Estimates for ideal, clean interfaces

{"compound": "orthorhombic Cu₃Sn(001) grown on rhombohedral Ca₂PI(0001)", "method": "ML-estimated r2SCAN+rVV10", "remark": "this method failed a lab check: work of separation", "work of separation [J/m²]": 0.2}
{"compound": "trigonal ZrTe₂(0001) grown on orthorhombic BaCu₄S₃(010)", "method": "ML-estimated r2SCAN+rVV10", "remark": "this method failed a lab check: work of separation", "work of separation [J/m²]": 0.5}
{"compound": "cubic LuMg(100) grown on orthorhombic RuB₂(001)", "method": "ML-estimated r2SCAN+rVV10", "work of separation [J/m²]": 3.9}
{"compound": "orthorhombic BaZnOS(010) grown on cubic Cu₃TaTe₄(100)", "method": "ML-estimated r2SCAN+rVV10", "work of separation [J/m²]": 0.5}
{"compound": "Ni(001) coating on PbWO₄(001) (scheelite type)", "method": "ML-estimated r2SCAN+rVV10", "remark": "this method failed a lab check: a work of adhesion's change between two substrates", "work of separation [J/m²]": 1.3}
{"compound": "cubic NbO(100) grown on cubic Au(111)", "method": "ML-estimated r2SCAN+rVV10", "work of separation [J/m²]": 3.1}
{"compound": "orthorhombic Pd₃S(001) grown on tetragonal ZrSiO₄(100)", "method": "ML-estimated r2SCAN+rVV10", "remark": "this method failed a lab check: work of separation", "work of separation [J/m²]": 0.9}
{"compound": "cubic Ag(111) grown on trigonal Ba₅Ta₄O₁₅(0001)", "method": "ML-estimated r2SCAN+rVV10", "remark": "this method failed a lab check: work of separation", "work of separation [J/m²]": 0.5}
{"compound": "trigonal CaMg₂N₂(0001) grown on hexagonal CaAgP(0001)", "method": "ML-estimated r2SCAN+rVV10", "work of separation [J/m²]": 0.7}
{"compound": "R-3m KNdS2(0001) on F-43m GaSb(111)B", "method": "ML-estimated r2SCAN+rVV10", "work of separation [J/m²]": 0.5}
{"compound": "cubic TbHg(111) grown on trigonal Sb₂Te(0001)", "method": "ML-estimated r2SCAN+rVV10", "work of separation [J/m²]": 2.2}
{"compound": "hexagonal Os(0001) grown on cubic LaPd₃(111)", "method": "ML-estimated r2SCAN+rVV10", "work of separation [J/m²]": 3.4}
{"compound": "P4mm BaTiO3(100) on P-3m1 SrZn2As2(10-11)", "method": "ML-estimated r2SCAN+rVV10", "work of separation [J/m²]": 1.2}
{"compound": "Cmcm Gd3NbO7(010) on R-3m RbSmO2(10-14)", "method": "ML-estimated r2SCAN+rVV10", "work of separation [J/m²]": 1.1}
{"compound": "cubic Ni₃Si(111) grown on cubic BaF₂(110)", "method": "ML-estimated r2SCAN+rVV10", "remark": "this method failed a lab check: work of separation", "work of separation [J/m²]": 0.5}
{"compound": "Pnma TiSi(110) on Pm-3m Sr3SnO(110)", "method": "ML-estimated r2SCAN+rVV10", "work of separation [J/m²]": 1.6}
{"compound": "cubic ScRh₃(100) grown on orthorhombic BaTiO₃(010)", "method": "ML-estimated r2SCAN+rVV10", "remark": "this method failed a lab check: work of separation", "work of separation [J/m²]": 1.6}
{"compound": "hexagonal Mg(101̄0) grown on orthorhombic NaMgF₃(001)", "method": "ML-estimated r2SCAN+rVV10", "remark": "this method failed a lab check: work of separation", "work of separation [J/m²]": 0.6}
{"compound": "tetragonal MnO₂(110) grown on tetragonal RbN₃(101)", "method": "ML-estimated r2SCAN+rVV10", "work of separation [J/m²]": 0.9}
{"compound": "tetragonal Hf₂Si(211) grown on rhombohedral KHoS₂(0001)", "method": "ML-estimated r2SCAN+rVV10", "remark": "this method failed a lab check: work of separation", "work of separation [J/m²]": 0.3}
{"compound": "TiN(001) coating on PtCoO₂(112̄0) (delafossite type)", "method": "ML-estimated r2SCAN+rVV10", "remark": "this method has passed no lab check, and failed one on pairs that react", "work of separation [J/m²]": 2.2}
{"compound": "P-6m2 WC(10-11) on Pnma TiSi(001)", "method": "ML-estimated r2SCAN+rVV10", "work of separation [J/m²]": 3.7}
{"compound": "Pmmn Ag3Sn(001) on Pnnm FeSe2(001)", "method": "ML-estimated r2SCAN+rVV10", "remark": "this method failed a lab check: work of separation", "work of separation [J/m²]": 1.4}
{"compound": "tetragonal Mo₂N(001) grown on tetragonal CdSnAs₂(100)", "method": "ML-estimated r2SCAN+rVV10", "remark": "this method failed a lab check: work of separation", "work of separation [J/m²]": 2.1}